Estimates for ideal, clean interfaces

crystal & method & remark & work of interfacial separation [J m-2] \\
\hline
Ag2BaSnS4(010)/Bi2Se3(0001) interface & ML-predicted r²SCAN+rVV10 & - & 0.3 \\
LuPd(111)/CaMg2Sb2(10-11) interface & ML-predicted r²SCAN+rVV10 & this method failed a lab check: work of separation & 1.6 \\
LuS(100)/PrMg(100) interface & ML-predicted r²SCAN+rVV10 & - & 1.8 \\
Pd7Se4(010)/CuMnAs(001) interface & ML-predicted r²SCAN+rVV10 & - & 2.7 \\
WN(10-12)/PdSe2(001) interface & ML-predicted r²SCAN+rVV10 & this method failed a lab check: work of separation & 2.8 \\
LiPb(01-12)/BaHCl(001) interface & ML-predicted r²SCAN+rVV10 & this method failed a lab check: work of separation & 0.3 \\
P63/mmc LiO(0001) on C2/c ZnSiO3(100) & ML-predicted r²SCAN+rVV10 & - & 2.2 \\
Pt2Te3(0001)/Pd7Se4(010) interface & ML-predicted r²SCAN+rVV10 & - & 1.2 \\
NaF(100)/GaSb(100) interface & ML-predicted r²SCAN+rVV10 & - & 0.4 \\
Pd2B(010)/Nb6C5(11-1) interface & ML-predicted r²SCAN+rVV10 & - & 2.9 \\
YB4(100)/Ta2C(0001) interface & ML-predicted r²SCAN+rVV10 & - & 3.1 \\
P6/mmm YB2(10-11) on Pm-3m FeNi3(111) & ML-predicted r²SCAN+rVV10 & - & 3.4 \\
Au(110)/CaPtF6(01-12) interface & ML-predicted r²SCAN+rVV10 & this method failed a lab check: work of separation & 0.6 \\
InTaO4(010)/Fe2O3(10-11) interface & ML-predicted r²SCAN+rVV10 & - & 1.5 \\
Ni(100)/AgYTe2(101) interface & ML-predicted r²SCAN+rVV10 & this method failed a lab check: work of separation & 2 \\
TmIn3(111)/Ta(100) interface & ML-predicted r²SCAN+rVV10 & - & 2.8 \\